Task: estimate the ML-r2SCAN+U result for MgMnO$_{12}$V$_5$ (space group P2$_1$, No. 4).
Answer: conduction-band effective mass 9.0 m₀

Q: What does ML-r²SCAN give for Cu$_2$F$_8$GaNa (space group I$\bar{4}$m2, No. 119)?
A: The conduction-band effective mass is 13.5 m₀.